Ca2 O4 Pt1 [Pbam, orthorhombic], at 300 K by ML-r²SCAN → κ_lat (grain size 100 nm) 10.8 W/(m K)
P2 Si1 Zn1 [I-42d, tetragonal], at 300 K by ML-r²SCAN → κ_lat (grain size 100 nm) 7.7 W/(m K)
Co4 Cu3 O9 Sn1 [Pm-3n, cubic], at 300 K by ML-r²SCAN → κ_lat (grain size 100 nm) 5.2 W/(m K)
Co3 Cr1 Fe1 Mn3 O12 [P2, monoclinic], at 300 K by ML-r2SCAN+U → κ_lat (grain size 100 nm) 7.6 W/(m K)
Ca1 Mg1 P2 Sr1 [Cmc21, orthorhombic], at 300 K by ML-r2SCAN+rVV10 → κ_lat (grain size 100 nm) 2.42 W/(m K)
Al1 S3 Sm1 [Pnma, orthorhombic], at 300 K by ML-r²SCAN → κ_lat (grain size 100 nm) 2.29 W/(m K)
C2 F6 O1 [C2, monoclinic], at 300 K by ML-r²SCAN → κ_lat (grain size 100 nm) 1.13 W/(m K)
Ge1 O3 Zn2 [Cc, monoclinic], at 300 K by ML-r2SCAN+U → κ_lat (grain size 100 nm) 2.98 W/(m K)